Estimates only: a machine-learned model predicted what each named method would give, and no value below is a calculation or measurement. Some random noise has been added.

Going by ML-predicted r2SCAN+rVV10, the interfacial work of separation for the Al₃Sc (111)/ZrC (001) interface after the addition of nitrogen at a dose of 8.3e14 cm^-2 (remark: this method has passed no lab check, and failed one on pairs that react) should be 1.19 J/m^2.
For reference, the ML-predicted DFT (r2SCAN) relaxed separation work for the Al₃Sc (111)/Al-terminated Ta₂AlC (0001) boundary decorated with 12.3 atoms/nm² of carbon (remark: not checked against measurements) is 2.0 J/m^2.
For interstitial zinc at the interface that SiGe (110) forms with Ca₅Ge₃ (remark: an idealized interface), the minimum segregation energy (interface minus semiconductor interior, at the most favourable site) at the ML-predicted DFT (r2SCAN) level of theory is -2.34 eV.
Q: What is the ML-predicted DFT (r2SCAN) interfacial segregation energy for interstitial platinum at the boundary between Si (110) and a film of YZn (remark: an idealized interface)? A: -3.2 eV.
System: Rh (111) in contact with PdCoO₂ (01-12) across an interface containing carbon at a coverage of 0.75 ML (remark: not checked against measurements); functional: ML-predicted DFT (r2SCAN); work of separation (relaxed, with the impurity staying on whichever surface gives the lower energy): 1.2 J/m^2.
This section concerns Ga on Si's site next to interstitial Au in zinc-blende SiGe (F-43m, an ordered alloy), whose pair binding energy (neutral pair from neutral constituents, energy cost of separating the pair) in ML-predicted hybrid DFT (HSE06) is 0.98 eV.
Going by ML-predicted r2SCAN+rVV10, the work of separation after relaxation for Au (111) on Ti-terminated TiB₂ (0001) with 1.8 chlorine atoms per square nanometre where the two meet (remark: this method has passed no lab check, and failed one on pairs that react) should be 3.6 J/m^2.
Entry for sulfur at an interstitial site adjacent to ruthenium at an interstitial site in diamond cubic silicon: ML-predicted hybrid DFT (HSE06) pairing energy for neutral defects (positive if bound) = about 0.6 eV.
